Task: estimate the ML-r2SCAN+U result for Ge1 O4 W1 (Cmmm).
Answer: B0 255 GPa

Task: estimate the ML-DFT-r2SCAN result for Al1 Ga7 Ge3 N14 Zn3 (P-1) (remark: without LO-TO splitting).
Answer: highest phonon wavenumber at q = 0 (without LO–TO splitting) 758 cm-1

Q: What does ML-HSE06+SOC give for the interface of ZnSSe (56.25% Se) with ZnS on Zn0.375Cd0.625Se(001) (remark: this method failed a lab check)?
A: The valence band lineup (ZnS0.4375Se0.5625 measured from ZnS) is 0.23 eV.

Q: What does ML-r2SCAN+rVV10 give for P21/m PbTi3O7(001) on I4/m Ba2CaWO6(101), fit 3 (remark: this method failed a lab check)?
A: The W_sep is 1.51 J/m².

Task: estimate the ML-r2SCAN+rVV10 with HSE06 band edges result for AlN(10-10) with a Ta2N(11-2-1) overlayer (remark: this method failed a lab check).
Answer: n-type SBH 2.59 eV

Task: estimate the ML-DFT-r2SCAN result for the (010) surface of K6Li3Ta3Si2Au4O18 (P21/c).
Answer: specific surface energy 0.54 J/m²

Q: What does ML-r2SCAN+rVV10 give for glassy Al34C36H30 (at.%, 2.002 g/cc) (remark: a learned potential made the glass)?
A: The formation energy relative to the pure elements is -0.02 eV/atom.

Q: What does ML-DFT-r2SCAN give for Lu1 Pt1 V1 (Pnma)?
A: The ħω_p is 1.94 eV.

Task: estimate the ML-r2SCAN+rVV10 with HSE06 band edges result for NiAl(110) on top of NaCl(001).
Answer: n-type SBH 3.65 eV

Q: What does ML-DFT-r2SCAN give for the (103) surface of NaSr2SbO6 (Immm)?
A: The specific surface energy is 0.86 J/m².

Q: What does ML-DFT-r2SCAN give for B3 N4 Nd1 (P-62c)?
A: The electron effective mass m* is 0.67 m_e.

Q: What does ML-HSE06+SOC give for the interface of InAlP (62.5% In) with Ge on AlP(001) (remark: this method failed a lab check)?
A: The valence band lineup (In0.625Al0.375P measured from Ge) is -1.23 eV.